Calculated results with some random noise added

monoclinic hafnium oxide (P21/c), Lu_Hf–F_O center / approximate DFT-HSE06 (remark: at or just beyond a band edge in HSE06) / transition level below conduction band (-1/-2) 0.02 eV